Machine-learning estimates, not calculations

Task: estimate the estimated r2SCAN+rVV10 result for cubic LaMg2 (111) grown on rhombohedral CsICl2 (01-12) (remark: this method failed a lab check: work of separation).
Answer: W_sep 2.21 J/m^2

Q: What does estimated r2SCAN+rVV10 give for cubic CoSi2 (111) grown on trigonal TiSe2 (0001)?
A: The W_sep is 0.5 J/m^2.

Q: What does estimated r2SCAN+rVV10 give for orthorhombic ZrPtGe (001) grown on orthorhombic AgCuS (001) (remark: this method failed a lab check: work of separation)?
A: The W_sep is 2.62 J/m^2.

Q: What does estimated r2SCAN+rVV10 give for AlB2-type YSi2 (10-10) grown on trigonal Li2CeP2 (10-11) (remark: this method failed a lab check: work of separation)?
A: The W_sep is 1 J/m^2.

Q: What does estimated r2SCAN+rVV10 give for tetragonal CoPt (001) grown on AlB2-type YSi2 (11-20)?
A: The W_sep is 3.89 J/m^2.

Task: estimate the estimated r2SCAN+rVV10 result for monoclinic TaSe3 (10-1) grown on Heusler Co2MnSn (111).
Answer: W_sep 1.82 J/m^2

Task: estimate the estimated r2SCAN+rVV10 result for I4/mcm TiSb2(112) on Fd-3m ZrMo2(111).
Answer: W_sep 3.91 J/m^2

Q: What does estimated r2SCAN+rVV10 give for P4/mmm TaRu(110) on Pm-3m ThTe(111)?
A: The W_sep is 2.88 J/m^2.

Q: What does estimated r2SCAN+rVV10 give for monoclinic Ni3Sn4 (20-1) grown on C15 LuIr2 (100)?
A: The W_sep is 3.15 J/m^2.

Task: estimate the estimated r2SCAN+rVV10 result for bcc Ta (110) grown on perovskite CaSnO3 (010) (remark: this method failed a lab check: work of separation).
Answer: W_sep 3.99 J/m^2

Task: estimate the estimated r2SCAN+rVV10 result for orthorhombic Ta5B6 (010) grown on tetragonal BiOBr (001) (remark: this method failed a lab check: work of separation).
Answer: W_sep 0.34 J/m^2

Q: What does estimated r2SCAN+rVV10 give for pyrite-type PdAs2 (111) grown on corundum-type Mg4Nb2O9 (0001) (remark: this method failed a lab check: work of separation)?
A: The W_sep is 0.91 J/m^2.

Q: What does estimated r2SCAN+rVV10 give for orthorhombic NiSi (001) grown on tetragonal HfH2 (101)?
A: The W_sep is 2.8 J/m^2.

Task: estimate the estimated r2SCAN+rVV10 result for cubic ZrRu (100) grown on tetragonal MoSi2 (110).
Answer: W_sep 4.6 J/m^2

Task: estimate the estimated r2SCAN+rVV10 result for AlB2-type YSi2 (11-20) grown on fcc Pb (110).
Answer: W_sep 0.96 J/m^2

Task: estimate the estimated r2SCAN+rVV10 result for P213 PtAl(110) on I-42d CdSnP2(110) (remark: this method failed a lab check: work of separation).
Answer: W_sep 1.93 J/m^2

Task: estimate the estimated r2SCAN+rVV10 result for P6222 TaGe2(10-10) on P4/mmm CoPt(001).
Answer: W_sep 4.32 J/m^2

Task: estimate the estimated r2SCAN+rVV10 result for Pm-3m TiRu(100) on Pm-3m TbZn(111).
Answer: W_sep 3.96 J/m^2

Task: estimate the estimated r2SCAN+rVV10 result for Pmmm KAuO2(001) on Fm-3m HfO2(111).
Answer: W_sep 0.34 J/m^2

Q: What does estimated r2SCAN+rVV10 give for cubic ZrRh3 (111) grown on hexagonal Ta4AlC3 (0001)?
A: The W_sep is 5.21 J/m^2.

Q: What does estimated r2SCAN+rVV10 give for cubic SrHg (100) grown on orthorhombic LaAsTe (101) (remark: this method failed a lab check: work of separation)?
A: The W_sep is 1.1 J/m^2.

Q: What does estimated r2SCAN+rVV10 give for β-Ta2N (10-10) grown on rhombohedral TlBiS2 (01-12) (remark: this method failed a lab check: work of separation)?
A: The W_sep is 2.15 J/m^2.

Q: What does estimated r2SCAN+rVV10 give for orthorhombic Cr3C2 (101) grown on tetragonal CuInSe2 (110) (remark: this method failed a lab check: work of separation)?
A: The W_sep is 2.28 J/m^2.

Q: What does estimated r2SCAN+rVV10 give for the BaO (110)/CoAl (110) interface (remark: this method failed a lab check: a work of adhesion's change between two substrates)?
A: The W_sep is 1.14 J/m^2.